According to ML-r²SCAN, the RhSn2/Ge (111) metal-semiconductor junction has an interface energy of 0.64 J/m².
According to ML-r²SCAN, the Y/CdZnTe2 (001) metal-semiconductor junction has an interface energy of -2.12 J/m².
At the ML-r²SCAN level, the TaPd2/InGaAs2 (001) metal-semiconductor junction shows an interface energy of 0.67 J/m².
According to ML-r²SCAN, the OsO2/ZnO (0001) metal-semiconductor junction has an interface energy of 0.89 J/m².
At the ML-r²SCAN level, the ScNiSi/ZnO (0001) metal-semiconductor junction shows an interface energy of -2.95 J/m².
According to ML-r²SCAN, the YS/Si (110) metal-semiconductor junction, with P segregated at the interface has an interface energy of 0.47 J/m².
According to ML-r²SCAN, Co2Si on β-Ga2O3(-201) has an interface energy of 1.52 J/m².
According to ML-r²SCAN, the VH2/Cd2SeTe (001) metal-semiconductor junction has an interface energy of 1.00 J/m².
At the ML-r²SCAN level, Sc on CdZnTe2(001) shows an interface energy of -1.31 J/m².
According to ML-r²SCAN, ZrNi2Ga on InAlP2(110) has an interface energy of 0.17 J/m².
At the ML-r²SCAN level, the Ni2In/ZnSe (110) metal-semiconductor junction shows an interface energy of 0.48 J/m².
According to ML-r²SCAN, the Nb2AlC/ZnS (001) metal-semiconductor junction has an interface energy of -0.03 J/m².